Machine-learning estimates, not calculations

{"formula": "3C-SiC", "sg": "F-43m", "case": "Mg on Si's site next to Ti on C's site", "xc": "ML-estimated HSE06", "energy lowering upon pairing, Mg_Si(-1) + Ti_C(+1) → Mg_Si–Ti_C(0) [eV]": 2.5}
{"formula": "m-HfO2", "case": "Lu on Hf's site next to interstitial N", "xc": "estimated HSE06", "energy released by the reaction Lu_Hf(-1) + N_i(+3) → Lu_Hf–N_i(+2) [eV]": 1.11}
{"formula": "α-Al2O3", "sg": "R-3c", "case": "C on Al's site next to Mn on Al's site", "xc": "ML-predicted HSE06", "binding energy of the +1 complex [eV]": 0.85}
{"formula": "wurtzite GaN", "case": "nearest-neighbor pair of substitutional tellurium on the nitrogen sublattice and aluminum on the gallium site", "xc": "ML-predicted HSE06", "binding energy (positive if they attract) (Al_Ga(0) + Te_N(+1) → Al_Ga–Te_N(+1)) [eV]": 0.04}